Machine-learning estimates (not first-principles results)

| compound | space group | theory | volume-specific absorption cross-section σ_abs/V of a small sphere in H₂O (400–700 nm) [μm²/μm³] |
|---|---|---|---|
| BaZn6Ag5Ru | P-3 | ML-DFT-r2SCAN | 18 |
| Ti2MoC3 | Pnma | ML-DFT-r2SCAN | 11 |
| Ti3Co2Rh | P4/mmm | ML-DFT-r2SCAN | 8.7 |
| Y4Ni2GaNb4 | C2/m | ML-DFT-r2SCAN | 14 |
| CaRu5Al6 | Immm | ML-DFT-r2SCAN | 18 |
| Ba14La7FeAg14Pt2 | R-3m | ML-DFT-r2SCAN | 33 |
| IrCu7Zn4 | P-1 | ML-DFT-r2SCAN | 18 |
| Cr4CuAg3Se4S12 | Pm | ML-DFT-r2SCAN | 10 |
| Ca2Pd4AuAl3 | P-4m2 | ML-DFT-r2SCAN | 31 |
| Zn3Au4 | R-3 | ML-DFT-r2SCAN | 19 |
| BeAlY2As4 | I-42m | ML-r²SCAN+rVV10 | 9 |
| Ni3Zn2Al2 | R-3m | ML-DFT-r2SCAN | 25 |